# Neural-network predictions (not first-principles results)

Within ML-r2SCAN, the (001) surface of TbNbO4 [P-1] (remark: 4f levels left out) is found to have an ionization potential of 7.40 eV. Within ML-r²SCAN+rVV10, a (102)-oriented surface of ordered Mg$_{0.75}$Hg$_{0.25}$Te [I$\bar{4}$2m] is found to have an ionization potential of 5.86 eV. Within ML-r2SCAN, a (121)-oriented surface of CaMg$_5$Ta$_2$O$_2$N$_6$ [Imma] is found to have an ionization potential of 3.95 eV. A (110)-oriented surface of cadmium gallium selenide [C222$_1$] was studied in ML-r²SCAN+rVV10, where its ionization potential equals 6.06 eV. Within ML-r2SCAN, the (11-2) surface of Bi2HgS4 [P21/c] is found to have an ionization potential of 5.63 eV. Within ML-r²SCAN+U, a (10$\bar{1}$)-oriented surface of Hg$_2$CrSbO$_6$ [P$\bar{1}$] is found to have an ionization potential of 5.86 eV. A (010)-oriented surface of ordered SnTe$_{0.5}$Se$_{0.5}$ [Pmc2$_1$] was studied in ML-r2SCAN, where its ionization potential equals 4.47 eV. Within ML-r²SCAN+rVV10, a (001)-oriented surface of LiBiS$_2$ [P4/nmm] is found to have an ionization potential of 5.13 eV. Within ML-r²SCAN+rVV10, a (0001)-oriented surface of BaSrTi$_2$Tl$_4$Se$_{10}$ [R32] is found to have an ionization potential of 5.24 eV. Within ML-r2SCAN, a (110)-oriented surface of Ag$_2$MoO$_3$(TeO$_3$) [P2$_1$3] is found to have an ionization potential of 6.47 eV. The (001) surface of ScCu3O6 [C2/m] was studied in ML-r²SCAN+U+rVV10, where its ionization potential equals 7.46 eV. Within ML-r2SCAN, a (11$\bar{2}$2)-oriented surface of CsNaPbF$_6$ [P312] is found to have an ionization potential of 8.44 eV. Within ML-r2SCAN, a (100)-oriented surface of PdSi$_7$O$_{16}$ [C2] is found to have an ionization potential of 7.28 eV. A (110)-oriented surface of LuAP [Ia$\bar{3}$] was studied in ML-r2SCAN, where its ionization potential equals 5.78 eV. The (001) surface of GeTeS [P-1] was studied in ML-r2SCAN, where its ionization potential equals 5.56 eV. Within ML-r2SCAN, a (11$\bar{2}$0)-oriented surface of CdLuAsTe [R3m] is found to have an ionization potential of 5.02 eV. A (110)-oriented surface of BiNa$_3$S$_3$ [P2$_1$2$_1$2$_1$] was studied in ML-r2SCAN, where its ionization potential equals 4.92 eV. A (100)-oriented surface of Sr$_3$GaNbO$_7$ [Aea2] was studied in ML-r2SCAN, where its ionization potential equals 4.29 eV. Within ML-r2SCAN, a (10$\bar{1}$0)-oriented surface of strontium selenide [P6$_3$/mmc] is found to have an ionization potential of 4.57 eV. A (110)-oriented surface of LaAcAl$_2$O$_6$ [P4/mmm] was studied in ML-r2SCAN, where its ionization potential equals 6.34 eV. Within ML-r2SCAN, a (001)-oriented surface of Be$_2$SiAg$_4$GeTe$_4$Se$_4$ [I$\bar{4}$2m] is found to have an ionization potential of 4.77 eV. Within ML-r²SCAN+rVV10, a (10$\bar{1}$4)-oriented surface of sodium bismuth sulfide [R$\bar{3}$m] is found to have an ionization potential of 4.96 eV. A (010)-oriented surface of Sb$_2$CuNbO$_6$ [P2$_1$/c] was studied in ML-r2SCAN, where its ionization potential equals 5.20 eV. Within ML-r2SCAN, a (0001)-oriented surface of Ba$_2$MgC$_6$O$_6$N$_6$ [R$\bar{3}$] is found to have an ionization potential of 5.50 eV. Within ML-r²SCAN+rVV10, a (001)-oriented surface of LiLaYTiO$_5$Br [P4/nmm] is found to have an ionization potential of 7.37 eV. Within ML-r2SCAN, the (210) surface of Sr2GdSbO6 [Fm-3m] is found to have an ionization potential of 4.54 eV. Within ML-r2SCAN, a (0001)-oriented surface of LiLuO$_2$ [R$\bar{3}$m] is found to have an ionization potential of 4.19 eV. A (01$\bar{1}$2)-oriented surface of Rb$_4$MgCl$_6$ [R$\bar{3}$c] was studied in ML-r²SCAN+rVV10, where its ionization potential equals 5.83 eV. Within ML-r2SCAN, a (102)-oriented surface of ordered Ga$_{0.75}$In$_{0.25}$Sb [I$\bar{4}$2m] is found to have an ionization potential of 4.69 eV. A (001)-oriented surface of lutetium gallium garnet [Pmna] was studied in ML-r2SCAN, where its ionization potential equals 6.12 eV. A (101)-oriented surface of Li$_2$GeN$_2$ [I$\bar{4}$2d] was studied in ML-r2SCAN, where its ionization potential equals 3.83 eV. A (110)-oriented surface of chromium niobate [C2/m] was studied in ML-r²SCAN+U, where its ionization potential equals 6.05 eV.